Approximate values: calculated results with some random noise added.

If you need the barrier height for electrons going from IrP<sub>3</sub> to C for a cubic C (100)/IrP<sub>3</sub> (100) junction, approximate r2SCAN+rVV10 with HSE06 band edges gives about 3.0 eV.
Note that the approximate HSE06 hybrid DFT binding energy E<sub>b</sub> (isolated defects minus complex) for neutral pair from neutral constituents for hafnium-site calcium next to hafnium-site aluminum in baddeleyite-type hafnium(IV) oxide (remark: the host may rearrange around Al_Hf–Ca_Hf(0); the host may rearrange around Ca_Hf(0)) is about 0.75 eV.
For the LaSi–Si (100) interface, with Mo segregation (remark: this method failed its lab check), the approximate r2SCAN with HSE06 band edges Schottky barrier Φ<sub>n</sub> is 0.4 eV.
Here the barrier height for holes going from PdS<sub>2</sub> to InOCl for a vertical InOCl/PdS<sub>2</sub> heterostructure of monolayers (remark: this method failed a lab check: barrier for holes) is given by approximate r2SCAN+rVV10 with HSE06 band edges as about 2.40 eV.
According to approximate r2SCAN meta-GGA, the GB segregation energy at the energetically preferred site for Li in Ti at 550 K equals about -0.22 eV.
We consider a Nb<sub>3</sub>Zn electrode on ZrO<sub>2</sub> (remark: a learned potential made the glass), for which the approximate r2SCAN meta-GGA ideal work of separation with unrelaxed surfaces is about 2.25 J/m^2.
The approximate HSE06 hybrid DFT number for the migration barrier for 3D percolation of Zr migration by the vacancy mechanism in In2O3 (Ia-3, bixbyite, on In's site, paired with a vacancy of In, charge -2) is about 3.2 eV.
Modelling interstitial H next to interstitial H in θ-Al2O3 (C2/m) with approximate HSE06 hybrid DFT, one finds that the binding energy E<sub>b</sub> (isolated defects minus complex) for neutral pair from neutral constituents is 3.61 eV.
Within the approximate r2SCAN meta-GGA approximation, the activation energy for diffusion for cobalt-vacancy-assisted migration of cobalt-site palladium in cobalt metal (Co) (P6<sub>3</sub>/mmc, #194, hcp) takes the value 2.58 eV.
The approximate r2SCAN meta-GGA result for the ideal work of separation with unrelaxed surfaces of crystalline Pt3Ir on amorphous ZrO2 with 2 O/nm² between them (remark: a learned potential made the glass) is 2.00 J/m^2.
If you need the barrier height for holes going from In<sub>0.625</sub>Ga<sub>0.375</sub>As to In<sub>0.75</sub>Ga<sub>0.25</sub>As for the InGaAs (In content 62.5%)–InGaAs (In content 75%) heterointerface, (001) orientation, at the in-plane lattice constant of InP, approximate HSE06+SOC gives about -0.1 eV.
Using approximate r2SCAN meta-GGA, we find that the ideal work of separation with unrelaxed surfaces for a largely disordered WY electrode on HfO<sub>2</sub>, interfacial oxygen 2 nm⁻² (remark: a learned potential made the glass) is 3.89 J/m^2.
Approximate r2SCAN+rVV10 with HSE06 band edges | SnSe2 on Sb2Te2Se (remark: unreliable, as it has next to no gap; this method failed a lab check: barrier for holes) | barrier height for holes going from Sb<sub>2</sub>Te<sub>2</sub>Se to SnSe<sub>2</sub> | 0.9 eV
Density functional theory with approximate r2SCAN meta-GGA puts the metastable (-3/-4) level relative to the valence band maximum for oxygen-site carbon next to oxygen-site carbon in ordered Hf<sub>0.5</sub>Zr<sub>0.5</sub>O<sub>2</sub> (Pc, #7, an ordered alloy) (remark: a level of C_O–C_O may be missing) at 3.31 eV.
